At the ML-DD-RSH-CAM level, an Acᵢ center in AcBr₃ (No. 176) (remark: further charges may be stable) shows a transition level above valence band (0/-1) of 6.29 eV.
At the ML-DD-RSH-CAM level, a N_{O} center in BaRh₂O₄ (No. 2) (remark: further charges may be stable) shows a transition level above valence band (0/-1) of 1.74 eV.
According to ML-r2SCAN+rVV10 with HSE06 band edges, a C_{O} center in leiteite ZnAs₂O₄ (remark: further charges may be stable) has a transition level above valence band (0/-1) of 2.45 eV.
According to ML-HSE06, a S_{N} center in Ca₂NF (No. 227) (remark: further charges may be stable) has a transition level above valence band (0/-1) of 2.79 eV.
At the ML-HSE06 level, C on As's site in InGaAs2 (R3m) (remark: further charges may be stable) shows a transition level above valence band (0/-1) of 0.04 eV.
According to ML-DD-RSH-CAM, Cu vacancy in Cu2MgSnTe4 (I-42m) (remark: further charges may be stable) has a transition level above valence band (0/-1) of 0.02 eV.
At the ML-r2SCAN+rVV10 with HSE06 band edges level, Sn on Sr's site in BaSrY2S5 (Pnnm) (remark: further charges may be stable) shows a transition level above valence band (0/-1) of 2.28 eV.
According to ML-r2SCAN with HSE06 band edges, a Sb_{Ga} center in ordered GaSb₀.₂₅P₀.₇₅ (No. 215) (remark: further charges may be stable) has a transition level above valence band (0/-1) of 1.43 eV.
At the ML-DD-RSH-CAM level, a Va_{Cu} center in CuGaTeS (No. 9) (remark: further charges may be stable) shows a transition level above valence band (0/-1) of 0.02 eV.
At the ML-HSE06 level, a Va_{Cl} center in Y₃O₄Cl (No. 63) (remark: further charges may be stable) shows a transition level above valence band (0/-1) of 5.21 eV.
At the ML-HSE06 level, a P_{Si} center in CaZnSi₂SbAs₅ (No. 82) (remark: further charges may be stable) shows a transition level above valence band (0/-1) of 0.78 eV.
At the ML-DD-RSH-CAM level, a Va_{O} center in H₃C₅N₃O₂ (No. 156) (remark: further charges may be stable) shows a transition level above valence band (0/-1) of 3.75 eV.
According to ML-HSE06, a C_{Sb} center in Mg₂GaSbN₄ (No. 31) (remark: further charges may be stable) has a transition level above valence band (0/-1) of 1.15 eV.
According to ML-r2SCAN with HSE06 band edges, a P_{Ge} center in BaGe₄O₉ (No. 150) (remark: further charges may be stable) has a transition level above valence band (0/-1) of 4.71 eV.
According to ML-r2SCAN with HSE06 band edges, a Va_{Ag} center in Ag₂InBS₄ (No. 82) (remark: further charges may be stable) has a transition level above valence band (0/-1) of 0.09 eV.
According to ML-r2SCAN with HSE06 band edges, Li on Zn's site in Zn2PAt (I-42d) (remark: further charges may be stable) has a transition level above valence band (0/-1) of 0.37 eV.